ML-HSE06 hybrid DFT gives Bi2MnS4 [C2/m, monoclinic] a me* of 0.40 m₀.

ML-r²SCAN+rVV10 gives Y3O3SeF [R-3m, rhombohedral] a me* of 0.85 m₀.

ML-r²SCAN+rVV10 predicts that RbAg3SeS [P3m1, trigonal] has a me* of 0.38 m₀.

ML-r2SCAN meta-GGA gives K3SbCl7 [Cm, monoclinic] a me* of 3.5 m₀.

ML-r2SCAN meta-GGA predicts that YZn4InRu2O11 [Cc, monoclinic] has a me* of 5.4 m₀.

ML-r2SCAN meta-GGA predicts that La2Cu2O5 [Pbam, orthorhombic] has a me* of 2.00 m₀.

ML-r²SCAN+rVV10 gives C13H13N3O2S [P-1, triclinic] a me* of 6.5 m₀.

ML-r²SCAN+rVV10 gives Te28H24CoN6O8 [P-1] a me* of 1.22 m₀.

ML-r²SCAN+U gives CsTiI3 [C2/c] a me* of 7.7 m₀.

ML-r2SCAN meta-GGA gives Sr6Ho2Ga4O15 [C2, monoclinic] a me* of 0.42 m₀.

ML-r²SCAN+U gives Ba2FeNpSe6 [I4/mmm, tetragonal] a me* of 2.06 m₀.

ML-r²SCAN+rVV10 predicts that Sr2MnSb2 [Cmc2_1, orthorhombic] has a me* of 0.51 m₀.

ML-r2SCAN meta-GGA gives ZnTiSiO5 [Cc, monoclinic] a me* of 2.9 m₀.

ML-r²SCAN+U gives RbNaCoO3 [Cmcm, orthorhombic] a me* of 4.5 m₀.

ML-r2SCAN meta-GGA predicts that La3EuZr4O14 [P2, monoclinic] has a me* of 31 m₀.

ML-r²SCAN+U gives AgVO(AsO4) [C2/c, monoclinic] a me* of 1.89 m₀.